According to ML-r2SCAN, Ir5Rh7 in Cmmm, no. 65 has an ε″ (interband, 1.25 eV) of 49.
According to ML-r2SCAN, Sr2Co2AgPtN in Cmcm has a speed of sound (transverse waves) of 2.2 km s⁻¹.